SiSeS [P2_1/c], Fe dopant on a Si site (Fe_Si), Δμ at the growth limit of lowest defect ΔH_f | ML-r2SCAN+rVV10 with HSE06 band edges (remark: further charges may be stable) | defect formation energy with E_F halfway between the VBM and CBM: 0.8 eV
MgCdSn3O8 [P-4m2], Pd on Sn's site, in the growth that favours it most | ML-r2SCAN with HSE06 band edges (remark: further charges may be stable) | defect formation energy with E_F halfway between the VBM and CBM: 0.9 eV
Mg2V2O7 [P-1], Al dopant on a Mg site (Al_Mg), Δμ at the growth limit of lowest defect ΔH_f | ML-r2SCAN with HSE06 band edges (remark: further charges may be stable) | defect formation energy with E_F halfway between the VBM and CBM: -0.5 eV
Li4IrO5 [P-1], Ce dopant on a Li site (Ce_Li), Δμ at the growth limit of lowest defect ΔH_f | ML-r2SCAN with HSE06 band edges (remark: further charges may be stable) | defect formation energy with E_F halfway between the VBM and CBM: 1.9 eV
Sn15GeS32 [R-3m], Li dopant on a S site (Li_S), Δμ at the growth limit of lowest defect ΔH_f | ML-r2SCAN with HSE06 band edges (remark: further charges may be stable) | defect formation energy with E_F halfway between the VBM and CBM: 0.5 eV
PdHfS3 [Pnma], Pd vacancy (V_Pd), Δμ at the growth limit of lowest defect ΔH_f | ML-r2SCAN with HSE06 band edges (remark: further charges may be stable) | defect formation energy with E_F halfway between the VBM and CBM: 1.4 eV
xenotime ErPO4, N dopant on an O site (N_O), Δμ at the growth limit of lowest defect ΔH_f | ML-r2SCAN with HSE06 band edges (remark: further charges may be stable) | defect formation energy with E_F halfway between the VBM and CBM: 1.1 eV
Cd4Te2SeS [P-1], Se vacancy (V_Se), Δμ at the growth limit of lowest defect ΔH_f | ML-r2SCAN+rVV10 with HSE06 band edges (remark: further charges may be stable) | defect formation energy with E_F halfway between the VBM and CBM: 1.3 eV
Be2SnGeI4 [I-4], Ge vacancy (V_Ge), Δμ at the growth limit of lowest defect ΔH_f | ML-r2SCAN with HSE06 band edges (remark: further charges may be stable) | defect formation energy with E_F halfway between the VBM and CBM: 1.1 eV
GeIrSe [P2_1], Te dopant on a Se site (Te_Se), Δμ at the growth limit of lowest defect ΔH_f | ML-r2SCAN with HSE06 band edges (remark: further charges may be stable) | defect formation energy with E_F halfway between the VBM and CBM: 0.2 eV
Ga4Sb3As [P-43m], C dopant on a Sb site (C_Sb), Δμ at the growth limit of lowest defect ΔH_f | ML-r2SCAN+rVV10 with HSE06 band edges (remark: further charges may be stable) | defect formation energy with E_F halfway between the VBM and CBM: 1.8 eV
LiTeS2 [Pnma], S vacancy (V_S), Δμ at the growth limit of lowest defect ΔH_f | ML-r2SCAN+rVV10 with HSE06 band edges (remark: further charges may be stable) | defect formation energy with E_F halfway between the VBM and CBM: 0.7 eV